Learned estimates of DFT results for known or invented materials (not calculations)

[ML-r²SCAN] BeS [F-43m]: electronic permittivity by r2SCAN = 4.90
[ML-r²SCAN] Y4GeAsSb2 [P2/m]: bulk modulus = 68 GPa
[ML-HSE06 on a learned potential's paths] La2OSe2 [Ibam, No. 72], vacancy-mediated La self-diffusion, ion charge: 1, path: the easiest: migration barrier = 1.38 eV
[ML-r²SCAN with HSE06 band edges] TiP2Se6 [R3, No. 146], V_Ti, in the growth that favours it most (remark: further charges may be stable): formation energy with Fermi level in mid gap = 1.38 eV
[ML-r²SCAN+U] Ca3FeWO7 [Cm, No. 8]: bulk modulus = 127 GPa
[ML-r²SCAN+rVV10] CsAuI2 [R-3m, No. 166]: electron effective mass = 0.60 electron masses
[ML-r²SCAN] Li3AgSe2 [Ibam, No. 72]: shear modulus = 18.0 GPa
[ML-HSE06+D3] CaFeS2 [P21/m], neutral S vacancy, S-rich: formation energy = 3.60 eV
[an ML model of the study of adsorption in HSE06 (starting from r²SCAN+rVV10's structures)] Y2AlSi3 [Fmmm, No. 69], (001) surface: adsorption energy of O by HSE06 = -1.10 eV
[ML-r²SCAN+rVV10] R-3c AlF3(01-12) on R-3m Sr2NF(10-14) (remark: this method failed a lab check): work of separation = 0.69 J/m²
[ML-r²SCAN with hybrid band edges] a-Ti0.5Zr0.5O1.45N0.36 on 1L WSe2 (remark: a learned potential made the glass; this method failed a lab check): electron barrier = 0.12 eV
[ML-r²SCAN] HfTaN2 [R-3m, No. 166], (0001) surface: adsorption energy of O by r2SCAN = -2.15 eV
[ML-r²SCAN+rVV10] Pmc2_1 AlInN2(100) [wurtzite (11-20)]/Pnma LaAsTe(100) (remark: this method failed a lab check): work of separation = 1.19 J/m²
[ML-r²SCAN with HSE06's shift] glassy Ge–Si–Te (13 at.% Ge, 8 at.% Si and 79 at.% Te) (remark: a learned potential made the glass; this method failed a lab check): estimated Tauc gap = 0.67 eV
[ML-r²SCAN] La5Zn2Ga5 [C2/m, No. 12]: formation energy = -0.58 eV per atom
[ML-r²SCAN] RbK4Np3O12 [Im-3m, No. 229], (110) surface: ionization energy = 4.61 eV
[ML-r²SCAN] Os6ZnSi [Pm-3], (211) surface: surface energy = 2.33 J/m²
[ML-r²SCAN] LiClO4 [Pnma]: hole mass = 5.4 m_e
[ML-r²SCAN+rVV10] CsZnAg3GeTe5 [P1, No. 1], (010) surface: surface energy = 0.32 J/m²
[ML-r²SCAN+rVV10 with HSE06 band edges] Fm-3m Cu(111) deposited on P2_1/c Pb2O3(10-1) (remark: this method failed a lab check): electron barrier = 0.43 eV
[ML-r²SCAN] MgV2NiPd3Au4 [I4mm, No. 107]: bulk modulus = 149 GPa
[ML-r²SCAN+rVV10] Al2SiO5(101)–Al3Sc(111) interface (remark: this method failed a lab check): work of separation = 0.88 J/m²
[ML-r²SCAN+rVV10 with HSE06 band edges] 1L GaS contacted by Al(100) (remark: this method failed a lab check): electron barrier = 0.84 eV
[ML-r²SCAN+rVV10] SrGa2Cl6 [R3, No. 146]: formation energy = -1.77 eV per atom